# Output of a DFT surrogate

We ran ML-r²SCAN+rVV10 on the interface between Cd(0001) and Zr-terminated 211 MAX-structured Zr₂SnC(0001) (remark: this method failed a lab check) and found that its reversible work per unit area to separate the interface into two free surfaces is 2.85 J m⁻². We ran ML-r²SCAN+rVV10 on CeLi₂K₂Se₄ (space group No. 12) and found that its conduction-band effective mass is 32 m_0. We ran ML-r²SCAN+rVV10 on amorphous 77.3ZnO–16.6In₂O₃–6.1Al₂O₃ (mol%) (remark: a learned potential made the glass) and found that its energy of formation is -1.79 eV atom⁻¹. We ran ML-r²SCAN+rVV10 on ZnLa₃Si₂ (space group No. 63) and found that its modulus of rigidity is 35.8 GPa. When Be₃CoMo₂ (space group No. 194) is calculated with ML-r2SCAN meta-GGA, the modulus of rigidity is 138 GPa. When the (110) surface of SrBeSnTe4 (space group P4/nbm) is calculated with ML-r²SCAN+rVV10, the IP is 4.56 eV. When Ti7FeCo16Si8 (space group Fm-3m) is calculated with ML-r2SCAN meta-GGA, the modulus of rigidity is 124 GPa. When amorphous Ti32Al30Lu20Zr18 oxide is calculated with ML-r²SCAN+rVV10 (remark: a learned potential made the glass), the Young's modulus (Y) is 131 GPa.